Machine-learning estimates, not calculations

[estimated HSE06] β-Ga2O3 in C2/m, substitutional silver on the gallium sublattice paired with lanthanum on the gallium site: binding energy (Fermi level at the conduction band's bottom) = 0.19 eV
[ML-predicted HSE06] 3C-SiC, O-on-C substitution paired with Mg substituting for C at nearest-neighbour distance: binding energy (positive if they attract) (Mg_C(0) + O_C(+2) → Mg_C–O_C(+2)) = 1.37 eV
[estimated HSE06] monoclinic HfO2, N on O's site next to a vacancy of O: binding energy of the neutral pair = 2.88 eV
[ML-r2SCAN] MgO, Pd interstitial in the +1 charge state, rock-salt: long-range migration barrier = 0.46 eV